Predictions of a model fitted to DFT for possibly hypothetical materials.

We ran ML-r2SCAN+rVV10 shifted to the HSE06 gap on AgBaSCl (space group R-3m, no. 166) and found that its estimated E_onset − Eg is 0.087 eV.
When BiSc3NaClO8 (space group P42/ncm, no. 138) is calculated with ML-r2SCAN+rVV10 shifted to the HSE06 gap, the estimated E_onset − Eg is 0.430 eV.
We ran ML-r2SCAN+rVV10 shifted to the HSE06 gap on HfTl2I6 (space group Fm-3m, no. 225) and found that its estimated E_onset − Eg is 0.194 eV.
When DyLu6NbBi2O16 (space group Pca21) is calculated with ML-r2SCAN shifted to the HSE06 gap+SOC (remark: 4f levels left out), the estimated E_onset − Eg is 0.283 eV.
We ran ML-r2SCAN shifted to the HSE06 gap on PbCd2Cs3F9 (space group P-3m1, no. 164) and found that its estimated E_onset − Eg is 0.964 eV.
When CoNa4O3 (space group Cc, no. 9) is calculated with ML-r2SCAN+U shifted to the HSE06 gap, the estimated E_onset − Eg is 0.186 eV.
We ran ML-r2SCAN shifted to the HSE06 gap on In2AgNaS4 (space group I-4, no. 82) and found that its estimated E_onset − Eg is 0.080 eV.
We ran ML-r2SCAN+rVV10 shifted to the HSE06 gap on MgN2Br2 (space group C2/m, no. 12) and found that its estimated E_onset − Eg is 0.295 eV.
We ran ML-r2SCAN shifted to the HSE06 gap on Pr4Rb5Si4O16F (space group P-1, no. 2) (remark: 4f levels left out) and found that its estimated E_onset − Eg is 0.386 eV.
When CsRuSe2O8 (space group C2/m, no. 12) is calculated with ML-r2SCAN shifted to the HSE06 gap, the estimated E_onset − Eg is 0.158 eV.
When AgHgSeCl (space group Pmma) is calculated with ML-r2SCAN+rVV10 shifted to the HSE06 gap, the estimated E_onset − Eg is 0.356 eV.
When LiTeO2F (space group P21/m, no. 11) is calculated with ML-r2SCAN+rVV10 shifted to the HSE06 gap, the estimated E_onset − Eg is 0.279 eV.
We ran ML-r2SCAN shifted to the HSE06 gap on Be3Zn4Si3O12Se (space group P-43n, no. 218) and found that its estimated E_onset − Eg is 0.002 eV.
When OsPtBaS6 (space group P312, no. 149) is calculated with ML-r2SCAN shifted to the HSE06 gap, the estimated E_onset − Eg is 0.149 eV.
When Rb8Si6Ge2Pd3S32 (space group Cc, no. 9) is calculated with ML-r2SCAN+rVV10 shifted to the HSE06 gap, the estimated E_onset − Eg is 0.078 eV.
When Mo2Cs4F13 (space group P4/mbm, no. 127) is calculated with ML-r2SCAN+U shifted to the HSE06 gap, the estimated E_onset − Eg is 2.693 eV.